Estimates from a network trained on simulations (not calculations).

Calculations on the Ca-Rh-Ga compound Ca₂RhGa [P6₃/mmc] with ML-r2SCAN meta-GGA yield a bulk modulus B_0 of 35 GPa.